Estimates, from a fitted model

For each compound: ML-estimated elastic stiffness c_11 [GPa]; ML-estimated average atomic volume [Å³]
Pt0.4Ni0.6 = 304 12.73
ordered K0.5Li0.5F = 79 13.68
Zr0.8Eu0.2 = 93 26.4
Mo3Sb5.25Te1.75 = 182 22.4
Cr0.83Pt0.17Te2 = 83 25.3
Fe3AlO6 = 343 9.94
Be3Zr = 245 11.68
Mg0.97Sc0.03Cu = 100 15.89